Within ML-r2SCAN with HSE06's shift, melt-quenched amorphous As53Sb15Se32 (at.%) (remark: a learned potential made the glass; this method failed a lab check) is found to have an estimated Tauc bandgap Eg of 1.0 eV.
melt-quenched amorphous (TiO2)0.581(Y2O3)0.163(SiO2)0.256 was studied in ML-r2SCAN with HSE06's shift (remark: a learned potential made the glass; this method failed a lab check), where its estimated Tauc bandgap Eg equals 4.3 eV.
Within ML-r2SCAN with HSE06's shift, melt-quenched amorphous HfO2–Nb2O5–SnO2 (87.1 mol% HfO2, 7.5 mol% Nb2O5, 5.4 mol% SnO2) (remark: a learned potential made the glass; this method failed a lab check) is found to have an estimated Tauc bandgap Eg of 4.4 eV.
melt-quenched amorphous Ge38P3Te59 (at.%) was studied in ML-r2SCAN with HSE06's shift (remark: a learned potential made the glass; this method failed a lab check), where its estimated Tauc bandgap Eg equals 0.4 eV.
Within ML-r2SCAN with HSE06's shift, amorphous Ge14Ag10Se53Te23 (remark: a learned potential made the glass; this method failed a lab check) is found to have an estimated Tauc bandgap Eg of 0.9 eV.
amorphous Sr44Ni41Si15 oxide was studied in ML-r2SCAN with HSE06's shift (remark: a learned potential made the glass; this method failed a lab check), where its estimated Tauc bandgap Eg equals 4.1 eV.
Within ML-r2SCAN with HSE06's shift, melt-quenched amorphous (B2O3)0.184(ZnO)0.354(Al2O3)0.177(CaO)0.286 (remark: a learned potential made the glass; this method failed a lab check) is found to have an estimated Tauc bandgap Eg of 4.5 eV.
Within ML-r2SCAN with HSE06's shift, melt-quenched amorphous Mg0.82Si0.18O0.61N0.38 (remark: a learned potential made the glass; this method failed a lab check) is found to have an estimated Tauc bandgap Eg of 3.4 eV.
Within ML-r2SCAN with HSE06's shift, amorphous Sn29Zn27Ni27Sc17 oxide (remark: a learned potential made the glass; this method failed a lab check) is found to have an estimated Tauc bandgap Eg of 3.0 eV.
Within ML-r2SCAN with HSE06's shift, amorphous As45Si32Se23 (remark: a learned potential made the glass; this method failed a lab check) is found to have an estimated Tauc bandgap Eg of 1.5 eV.
Within ML-r2SCAN with HSE06's shift, amorphous P63Si37 oxide (remark: a learned potential made the glass; this method failed a lab check) is found to have an estimated Tauc bandgap Eg of 7.6 eV.
Within ML-r2SCAN with HSE06's shift, melt-quenched amorphous (SiO2)0.697(Sc2O3)0.143(HfO2)0.16 (remark: a learned potential made the glass; this method failed a lab check) is found to have an estimated Tauc bandgap Eg of 6.1 eV.
amorphous Ge46Si40Se14 was studied in ML-r2SCAN with HSE06's shift (remark: a learned potential made the glass; this method failed a lab check), where its estimated Tauc bandgap Eg equals 0.9 eV.
amorphous Si70Zr25Hf5 oxide was studied in ML-r2SCAN with HSE06's shift (remark: a learned potential made the glass; this method failed a lab check), where its estimated Tauc bandgap Eg equals 5.9 eV.
amorphous Ge57Mo32Si11 oxide was studied in ML-r2SCAN with HSE06's shift (remark: a learned potential made the glass; this method failed a lab check), where its estimated Tauc bandgap Eg equals 4.4 eV.
Within ML-r2SCAN with HSE06's shift, melt-quenched amorphous (SiO2)0.746(Y2O3)0.183(CaO)0.071 (remark: a learned potential made the glass; this method failed a lab check) is found to have an estimated Tauc bandgap Eg of 6.5 eV.
amorphous Hf-Mg-La-O-N (cation ratio Hf:Mg:La = 62:34:4, N/(N+O) = 0.06) was studied in ML-r2SCAN with HSE06's shift (remark: a learned potential made the glass; this method failed a lab check), where its estimated Tauc bandgap Eg equals 4.7 eV.
Within ML-r2SCAN with HSE06's shift, melt-quenched amorphous (B2O3)0.471(GeO2)0.529 (remark: a learned potential made the glass; this method failed a lab check) is found to have an estimated Tauc bandgap Eg of 6.1 eV.
Within ML-r2SCAN with HSE06's shift, melt-quenched amorphous (WO3)0.663(ZrO2)0.284(La2O3)0.053 (remark: a learned potential made the glass; this method failed a lab check) is found to have an estimated Tauc bandgap Eg of 4.2 eV.
Within ML-r2SCAN with HSE06's shift, melt-quenched amorphous Ge42Te24S34 (at.%) (remark: a learned potential made the glass; this method failed a lab check) is found to have an estimated Tauc bandgap Eg of 0.8 eV.
Within ML-r2SCAN with HSE06's shift, melt-quenched amorphous Ge17Sb28Te38Se17 (at.%) (remark: a learned potential made the glass; this method failed a lab check) is found to have an estimated Tauc bandgap Eg of 0.7 eV.
Within ML-r2SCAN with HSE06's shift, melt-quenched amorphous GeO2–TiO2–HfO2–TeO2 (69 mol% GeO2, 14 mol% TiO2, 9 mol% HfO2, 8 mol% TeO2) (remark: a learned potential made the glass; this method failed a lab check) is found to have an estimated Tauc bandgap Eg of 4.6 eV.
amorphous Zr58Hf19Ge16Nb7 oxide was studied in ML-r2SCAN with HSE06's shift (remark: a learned potential made the glass; this method failed a lab check), where its estimated Tauc bandgap Eg equals 4.8 eV.
Within ML-r2SCAN with HSE06's shift, a-Bi38Ga36Mg9Si17 (at.%) (remark: a learned potential made the glass; this method failed a lab check) is found to have an estimated Tauc bandgap Eg of 0.8 eV.
Within ML-r2SCAN with HSE06's shift, amorphous Sb24As19Te43Se14 (remark: a learned potential made the glass; this method failed a lab check) is found to have an estimated Tauc bandgap Eg of 0.7 eV.
amorphous Te60Ta40 oxide was studied in ML-r2SCAN with HSE06's shift (remark: a learned potential made the glass; this method failed a lab check), where its estimated Tauc bandgap Eg equals 3.8 eV.
melt-quenched amorphous Al2O3–In2O3–Lu2O3 (64 mol% Al2O3, 29 mol% In2O3, 7 mol% Lu2O3) was studied in ML-r2SCAN with HSE06's shift (remark: a learned potential made the glass; this method failed a lab check), where its estimated Tauc bandgap Eg equals 3.8 eV.
amorphous Bi12Se88 was studied in ML-r2SCAN with HSE06's shift (remark: a learned potential made the glass; this method failed a lab check), where its estimated Tauc bandgap Eg equals 1.3 eV.
Within ML-r2SCAN with HSE06's shift, melt-quenched amorphous (SiO2)0.791(Al2O3)0.096(ZrO2)0.079(B2O3)0.034 (remark: a learned potential made the glass; this method failed a lab check) is found to have an estimated Tauc bandgap Eg of 6.0 eV.
Within ML-r2SCAN with HSE06's shift, melt-quenched amorphous Na15Sb32S53 (at.%) (remark: a learned potential made the glass; this method failed a lab check) is found to have an estimated Tauc bandgap Eg of 1.9 eV.
amorphous Ge28As21S40Te11 was studied in ML-r2SCAN with HSE06's shift (remark: a learned potential made the glass; this method failed a lab check), where its estimated Tauc bandgap Eg equals 1.2 eV.
Within ML-r2SCAN with HSE06's shift, amorphous Co51Si35B14 oxide (remark: a learned potential made the glass; this method failed a lab check) is found to have an estimated Tauc bandgap Eg of 4.3 eV.